Mg8Al5Bi (I-4)
functional: ML-DFT (r2SCAN)
ħω_p: 4.12 eV

F₁₀K₄Np (#87)
functional: ML-r²SCAN+U
E_f: -3.11 eV atom⁻¹

Ru₃Nb gate on HfO₂
functional: ML-DFT (r2SCAN)
remark: a learned potential made the glass; this method failed a lab check
effective metal work function: 4.17 eV

Bi (bismuth) (#166), dilute Ru impurity
functional: ML-r²SCAN+rVV10
solution energy relative to the elemental solute: 2.42 eV

Co₂Si₂Th(001) (#139)
functional: ML-DFT (r2SCAN)
meta-GGA (r2SCAN) adsorption energy for *S: -2.86 eV

a-SiO₂/a-HfO₂ interface with Sn–Gd oxide interlayer (cation ratio 75:25)
functional: ML-DFT (r2SCAN)
remark: a learned potential made the glass; this method failed a lab check; the HfO2 is largely crystalline
V_t shift: -0.120 V

Cu₄Gd₃Ge₄(103) (#71)
functional: ML-DFT (r2SCAN)
surface energy: 1.27 J/m^2

Li2CoOs2C (P-31m)
functional: ML-DFT (r2SCAN)
shear elastic modulus: 77 GPa

CuHfPt (#63)
functional: ML-r²SCAN, quasi-harmonic to first order
α_V/3 at 300 K (r2SCAN): 9.6 ppm/°C

bilayer LaO(OH)
functional: ML-r²SCAN+rVV10
remark: this method failed a lab check
work of separation W_sep: 0.567 J/m^2

ZrSiO4 (I41/amd), (101) surface, from the bulk band edges
functional: ML-DFT (r2SCAN)
valence band maximum below the vacuum level: 6.34 eV

GaAs0.6875P0.1875Sb0.125/Si0.0625Ge0.9375 on Si0.25Ge0.75(001)
functional: ML-HSE06+SOC
remark: this method failed a lab check
valence-band offset (GaAs₀.₆₈₇₅P₀.₁₈₇₅Sb₀.₁₂₅ minus Si₀.₀₆₂₅Ge₀.₉₃₇₅): -0.37 eV

Ba3AsP2 (P-62m)
functional: ML-r²SCAN+rVV10
average electron effective mass: 0.36 m_0

Fe₃In₈IrZn₄ (#38)
functional: ML-hybrid DFT (HSE06)
predicted bandgap: 0.00 eV

SrRh3As2 (C2/m), neutral As vacancy, As-rich
functional: ML-DFT (r2SCAN)
defect formation energy: 3.29 eV

Al-Ca-O glass (cation ratio Al:Ca = 63:37)
functional: ML-r²SCAN with HSE06's shift
remark: a learned potential made the glass; this method failed a lab check
predicted optical band gap (Tauc): 5.40 eV